Machine-learning estimates, not calculations

- film of Hf (0001) on Zr-terminated CaZrO3 (010): surrogate r2SCAN+rVV10 (remark: this method failed a lab check: a work of adhesion's change between two substrates) work of separation 2.18 J/m²